Task: estimate the ML-r2SCAN meta-GGA result for Zr3Sn2Nb4 in P-62m, no. 189.
Answer: plasma frequency 2.76 eV

Task: estimate the ML-r2SCAN meta-GGA result for In2NbO3 in P-1, no. 2.
Answer: plasma frequency 3.92 eV

Q: What does ML-r2SCAN meta-GGA give for Sr2CaNi3Sb6 in P6_3/mmc, no. 194?
A: The plasma frequency is 3.10 eV.

Q: What does ML-r2SCAN meta-GGA give for YMn2Si2 in I4/mmm, no. 139?
A: The plasma frequency is 2.86 eV.

Q: What does ML-r2SCAN meta-GGA give for Zr5Ag2Sn3S2 in P6_3/mcm, no. 193?
A: The plasma frequency is 2.42 eV.

Q: What does ML-r2SCAN meta-GGA give for Ca4Y8Ga3AgPd2 in I-4m2?
A: The plasma frequency is 1.57 eV.

Task: estimate the ML-r2SCAN meta-GGA result for Si5NiPt4Rh3 in C2/m, no. 12.
Answer: plasma frequency 3.59 eV

Q: What does ML-r2SCAN meta-GGA give for ScHfAg4 in P4/mmm, no. 123?
A: The plasma frequency is 3.27 eV.

Task: estimate the ML-r2SCAN meta-GGA result for U5Ir6Hf in I4/m, no. 87.
Answer: plasma frequency 1.99 eV

Task: estimate the ML-r2SCAN meta-GGA result for Ba3ZnGe3 in C2/m, no. 12.
Answer: plasma frequency 0.95 eV

Q: What does ML-r2SCAN meta-GGA give for Pd2PtAl in P4/mmm, no. 123?
A: The plasma frequency is 5.33 eV.

Task: estimate the ML-r2SCAN meta-GGA result for LaCu2SiP in I4mm.
Answer: plasma frequency 3.46 eV

Q: What does ML-r2SCAN+rVV10 give for Nb3O2Te4 in C2/m, no. 12?
A: The plasma frequency is 2.40 eV.

Task: estimate the ML-r2SCAN meta-GGA result for Ta4GaB in P4/mcc, no. 124.
Answer: plasma frequency 3.73 eV

Q: What does ML-r2SCAN meta-GGA give for Sc6SbS4 in Cmcm?
A: The plasma frequency is 2.31 eV.

Task: estimate the ML-r2SCAN meta-GGA result for Sr5Eu5Al4Bi2 in I4/mcm, no. 140.
Answer: plasma frequency 1.03 eV

Task: estimate the ML-r2SCAN meta-GGA result for Nb5Ga2Ir2Au in I4_1md, no. 109.
Answer: plasma frequency 3.16 eV

Task: estimate the ML-r2SCAN+rVV10 result for BaNiP2 in Fmm2.
Answer: plasma frequency 2.95 eV

Q: What does ML-r2SCAN meta-GGA give for Ag2CuSnS4 in I-4, no. 82?
A: The plasma frequency is 2.33 eV.

Task: estimate the ML-r2SCAN meta-GGA result for Mg5Ga4Ag in P4/mmm.
Answer: plasma frequency 8.78 eV

Q: What does ML-r2SCAN meta-GGA give for Sc2TaPt in Cmmm, no. 65?
A: The plasma frequency is 4.09 eV.

Q: What does ML-r2SCAN meta-GGA give for Ni4Zn3In in R-3m, no. 166?
A: The plasma frequency is 6.06 eV.

Q: What does ML-r2SCAN, from the Fermi surface give for LaCo4 in I-4m2, no. 119?
A: The mean plasma frequency is 2.62 eV.

Q: What does ML-r2SCAN meta-GGA give for Ti2Ge in C2/m, no. 12?
A: The plasma frequency is 2.33 eV.